Machine-learning estimates, not calculations

1. o-hafnia [Pca2₁, #29], silver incorporated on the hafnium sublattice paired with aluminum incorporated on the hafnium sublattice: ML-predicted HSE06 pair binding energy (Ag_{Hf} (q = -2) + Al_{Hf} (q = -1) ⇌ (Ag_{Hf}-Al_{Hf}) (q = -3), isolated defects minus complex) 0.27 eV